Task: estimate the ML-r2SCAN+U result for Sr2NiRhO6 [I4/mmm].
Answer: electronic DOS at the Fermi energy 0.200 per eV per atom

Q: What does ML-r2SCAN give for Th6Ga4Fe3Ge8Ir9 [P2]?
A: The electronic DOS at the Fermi energy is 0.446 per eV per atom.

Task: estimate the ML-r2SCAN result for Mn1 Pt2 Ti1 [I4/mmm].
Answer: electronic DOS at the Fermi energy 0.434 per eV per atom

Q: What does ML-r2SCAN give for Sc3Ru4Au [R-3m]?
A: The electronic DOS at the Fermi energy is 0.77 per eV per atom.

Q: What does ML-r2SCAN give for Ca3 Ga2 Sn2 [C2/m]?
A: The electronic DOS at the Fermi energy is 0.328 per eV per atom.

Q: What does ML-r2SCAN give for Ca1 Cr1 Ir2 Ti1 [I-4m2]?
A: The electronic DOS at the Fermi energy is 0.552 per eV per atom.

Task: estimate the ML-r2SCAN result for Mn2 S1 Te1 [P6_3/mmc].
Answer: electronic DOS at the Fermi energy 0.139 per eV per atom

Q: What does ML-r2SCAN give for Er1 Rh3 Si2 [Imma]?
A: The electronic DOS at the Fermi energy is 0.142 per eV per atom.

Task: estimate the ML-r2SCAN result for La2MgAlSi2 [I4mm].
Answer: electronic DOS at the Fermi energy 0.400 per eV per atom

Q: What does ML-r2SCAN give for Au2 Pb1 Sb1 [Pm]?
A: The electronic DOS at the Fermi energy is 0.395 per eV per atom.

Q: What does ML-r2SCAN give for Ag2 La1 Sr5 [Immm]?
A: The electronic DOS at the Fermi energy is 0.91 per eV per atom.

Q: What does ML-r2SCAN give for C6 Mn5 N4 [Cmcm]?
A: The electronic DOS at the Fermi energy is 0.150 per eV per atom.

Q: What does ML-r2SCAN+rVV10 give for C1 Sb2 Y4 [C2/m]?
A: The electronic DOS at the Fermi energy is 0.550 per eV per atom.

Q: What does ML-r2SCAN give for Ba2 Cu2 Ga1 Pd4 Zr1 [P-6]?
A: The electronic DOS at the Fermi energy is 0.568 per eV per atom.

Task: estimate the ML-r2SCAN+rVV10 result for Ag7 S6 Sb2 Te3 [R-3m].
Answer: electronic DOS at the Fermi energy 0.418 per eV per atom

Task: estimate the ML-r2SCAN result for Ga2 Hf1 Ir3 [P4/mmm].
Answer: electronic DOS at the Fermi energy 0.260 per eV per atom

Task: estimate the ML-r2SCAN result for Ge2GaAl [Pmma].
Answer: electronic DOS at the Fermi energy 0.150 per eV per atom

Q: What does ML-r2SCAN give for MgCuGa2 [P4/mmm]?
A: The electronic DOS at the Fermi energy is 0.301 per eV per atom.

Task: estimate the ML-r2SCAN result for Ga3 La1 Si1 [Cmcm].
Answer: electronic DOS at the Fermi energy 0.366 per eV per atom

Q: What does ML-r2SCAN give for Ga4 Ir3 Ta3 [Amm2]?
A: The electronic DOS at the Fermi energy is 0.293 per eV per atom.

Task: estimate the ML-r2SCAN result for La1 Ni4 Sn12 [Im-3].
Answer: electronic DOS at the Fermi energy 0.418 per eV per atom

Task: estimate the ML-r2SCAN result for Ba3Ni2Zn [Pnma].
Answer: electronic DOS at the Fermi energy 0.690 per eV per atom

Task: estimate the ML-r2SCAN result for Sc5 Sn2 W1 [Pbam].
Answer: electronic DOS at the Fermi energy 0.586 per eV per atom

Task: estimate the ML-r2SCAN+rVV10 result for Ba3Ca7ZrBi19 [P-62m].
Answer: electronic DOS at the Fermi energy 0.336 per eV per atom

Task: estimate the ML-r2SCAN result for Ga7 Na18 Ni3 Rh1 Zn6 [P4/mmm].
Answer: electronic DOS at the Fermi energy 0.338 per eV per atom

Task: estimate the ML-r2SCAN result for Ga1 Mg2 Zn1 [I4mm].
Answer: electronic DOS at the Fermi energy 0.304 per eV per atom

Task: estimate the ML-r2SCAN+rVV10 result for Ga1 Nd5 Se3 [P6_3/mcm].
Answer: electronic DOS at the Fermi energy 0.611 per eV per atom

Q: What does ML-r2SCAN give for In3 La3 Sc2 Zr1 [P-62m]?
A: The electronic DOS at the Fermi energy is 0.80 per eV per atom.

Task: estimate the ML-r2SCAN+rVV10 result for Ag1 Ga1 Sn2 [C2/m].
Answer: electronic DOS at the Fermi energy 0.340 per eV per atom

Q: What does ML-r2SCAN give for Co1 Mg2 Sn8 V1 [Cmcm]?
A: The electronic DOS at the Fermi energy is 0.377 per eV per atom.

Q: What does ML-r2SCAN+rVV10 give for In1 Na1 Ta2 [P4/nmm]?
A: The electronic DOS at the Fermi energy is 0.634 per eV per atom.

Task: estimate the ML-r2SCAN result for ScHfGa2 [Amm2].
Answer: electronic DOS at the Fermi energy 0.613 per eV per atom